Surrogate-model predictions

When the hexagonal C(0001)/AuZn(110) interface is calculated with ML-predicted r²SCAN+rVV10, the separation work is 0.4 J/m^2.
When Os(0001) on GeO2(101) (rutile structure) is calculated with ML-predicted r²SCAN+rVV10 (remark: this method failed a lab check: a work of adhesion's change between two substrates), the ideal work of separation (W_sep) is 1.9 J/m^2.
We ran ML-predicted r²SCAN+rVV10 on the cubic La(111)/NdCd(110) interface and found that its separation work is 1.9 J/m^2.
We ran ML-predicted r²SCAN+rVV10 on the Sr₃SnO(100)/Ti₂AlC(0001) interface and found that its separation work is 2.1 J/m^2.
We ran ML-predicted r²SCAN+rVV10 on the Zr₃Si(100)/MoP₂(021) interface and found that its separation work is 3.4 J/m^2.
We ran ML-predicted r²SCAN+rVV10 on the rock salt-structured BaO(110)/Fe(110) interface (remark: this method failed a lab check: a work of adhesion's change between two substrates) and found that its ideal work of separation (W_sep) is 1.3 J/m^2.
We ran ML-predicted r²SCAN+rVV10 on the MgO₂H₂(0001)/Cs₂GeF₆(111) interface and found that its separation work is 0.3 J/m^2.
When Sr(001) on La2SiO5(−101) (X1 oxyorthosilicate structure) is calculated with ML-predicted r²SCAN+rVV10 (remark: this method failed a lab check: a work of adhesion's change between two substrates), the ideal work of separation (W_sep) is 0.7 J/m^2.
When the Ge(100)/ZnCr₂O₄(110) interface is calculated with ML-predicted r²SCAN+rVV10, the separation work is 1.5 J/m^2.
When Fd-3m PrMg2(110) on Fm-3m NaBr(100) is calculated with ML-predicted r²SCAN+rVV10 (remark: this method failed a lab check: work of separation), the separation work is 0.4 J/m^2.
When the NbTe₄(100)/CuNbO₃(110) interface is calculated with ML-predicted r²SCAN+rVV10 (remark: this method failed a lab check: work of separation), the separation work is 0.5 J/m^2.
We ran ML-predicted r²SCAN+rVV10 on the Pr(0001)/ZrIr₃(111) interface and found that its separation work is 3.5 J/m^2.
We ran ML-predicted r²SCAN+rVV10 on the NbB(001)/LaSeF(0001) interface (remark: this method failed a lab check: work of separation) and found that its separation work is 1.5 J/m^2.
We ran ML-predicted r²SCAN+rVV10 on the Pt₂Ge₃(100)/ThTe(110) interface and found that its separation work is 2.3 J/m^2.
When the ThRh₃(110)/LaSF(001) interface is calculated with ML-predicted r²SCAN+rVV10 (remark: this method failed a lab check: work of separation), the separation work is 2.1 J/m^2.
We ran ML-predicted r²SCAN+rVV10 on the VTc(110)/rock-salt NbN(100) interface and found that its separation work is 3.6 J/m^2.
We ran ML-predicted r²SCAN+rVV10 on the YH₂(110)/β-Co(100) interface and found that its separation work is 2.1 J/m^2.
We ran ML-predicted r²SCAN+rVV10 on the PaOBr₃(10-1)/KMgF₃(100) interface and found that its separation work is 0.2 J/m^2.
When the V₆Si₅(010)/Ti(10-10) interface is calculated with ML-predicted r²SCAN+rVV10, the separation work is 4.8 J/m^2.
When R-3 BiI3(0001) on F-43m BeSe(111)A is calculated with ML-predicted r²SCAN+rVV10, the separation work is 0.3 J/m^2.
When Pm-3m NdB6(111) on I4/m Ti5Te4(100) is calculated with ML-predicted r²SCAN+rVV10, the separation work is 0.5 J/m^2.
We ran ML-predicted r²SCAN+rVV10 on the V₂AlC(0001)/LuPd(100) interface and found that its separation work is 3.6 J/m^2.
When Re(0001) on Ta3N5(110) (pseudobrookite structure) is calculated with ML-predicted r²SCAN+rVV10 (remark: this method failed its lab check), the ideal work of separation (W_sep) is 2.8 J/m^2.
When the As₂Se₃(010)/cubic SrZrO₃(110) interface is calculated with ML-predicted r²SCAN+rVV10, the separation work is 0.6 J/m^2.
We ran ML-predicted r²SCAN+rVV10 on the ZrTe₅(010)/Y₂BiO₂(101) interface and found that its separation work is 0.8 J/m^2.
We ran ML-predicted r²SCAN+rVV10 on the Mg₂Ge(111)/La₃TaO₇(110) interface and found that its separation work is 1.2 J/m^2.
When the hexagonal Si₃N₄(10-10)/RuGa₂(111) interface is calculated with ML-predicted r²SCAN+rVV10, the separation work is 2.2 J/m^2.
We ran ML-predicted r²SCAN+rVV10 on the TaSb₂(001)/FeNi(001) interface and found that its separation work is 4.2 J/m^2.
We ran ML-predicted r²SCAN+rVV10 on the B-terminated CuAl2-structured Ta₂B(001)/Zr(0001) interface (remark: this method has passed no lab check, and failed one on pairs that react) and found that its ideal work of separation (W_sep) is 4.6 J/m^2.
When the TiGa₃(001)/TaIr₃(100) interface is calculated with ML-predicted r²SCAN+rVV10, the separation work is 6 J/m^2.
When the LiZn(100)/RhSi(100) interface is calculated with ML-predicted r²SCAN+rVV10, the separation work is 2.2 J/m^2.
When Pnma PtSi(011) on I4/mmm Ca2ZnN2(001) is calculated with ML-predicted r²SCAN+rVV10 (remark: this method failed a lab check: work of separation), the separation work is 2.1 J/m^2.